These calculated values have been blurred a little, so none is exact

At the approximate HSE level, a nearest-neighbor Sc_Hf–F_O pair in ferroelectric orthorhombic hafnium oxide shows a binding energy (positive if they attract) (between neutral defects) of 5.6 eV.

According to approximate r²SCAN, interstitial Ge (Ge_i) diffusion in alumina (C2/m, #12) (θ-phase, 4+ charge state) (remark: In r2SCAN a form with the displaced host atom further from the guest, or the host further rearranged, lies up to 0.2 eV below the lowest compact form) has a migration barrier (along [0 1 0]) of 1.7 eV.

According to approximate HSE, W on Hf's site in HfZrO4 (Pc) (an ordered alloy) (remark: some electrons of W_Hf(-3) may be the host's own; some electrons of W_Hf(-4) may be the host's own) has a transition level above valence band (-3/-4) of 5.34 eV.

At the approximate HSE level, Be migration by the interstitial mechanism in AlN (P63mc) (wurtzite, charge +2) (remark: The lowest form's or the saddle's largest moves, in the smaller cell and then in HSE06, add up to over 0.8 Å, so HSE06's value is less sure) shows a migration barrier (within the (0 0 1) plane) of 0.86 eV.

At the approximate HSE level, a vacancy of Mg next to a vacancy of Mg in MgO (Fm-3m) (remark: the host may rearrange around v_Mg–v_Mg(+1); a lower state of v_Mg–v_Mg(+1) may be missing; v_Mg–v_Mg(0) can rearrange into a lower defect; the host may rearrange around v_Mg–v_Mg(0)) shows a transition level above valence band (+1/0) of -0.02 eV.

At the approximate HSE level, interstitial Fe (Fe_i) diffusion in silicon carbide (F-43m, #216) (3C, neutral charge state, unpaired electrons: 2) shows a migration barrier (in all three dimensions) of 2.78 eV.

At the approximate HSE level, Pt on Si's site next to interstitial O in diamond cubic Si (Fd-3m) shows a binding energy (positive if they attract) (Fermi level at mid-gap) of 0.83 eV.

At the approximate r²SCAN level, interstitial Li (Li_i) diffusion in zirconia (P42/nmc, #137) (tetragonal, 1+ charge state) (remark: The r2SCAN search in the smaller supercell gave a path whose top lies 1.9 eV above this path's highest saddle in that same cell; r2SCAN's barrier changed by +1.64 eV from the smaller supercell to the larger, so it may not be converged in the cell's size; With this defect the whole of the smaller supercell can distort from the tetragonal structure, and fall in r2SCAN by 0.6 eV) shows a migration barrier (in all three dimensions) of 1.65 eV.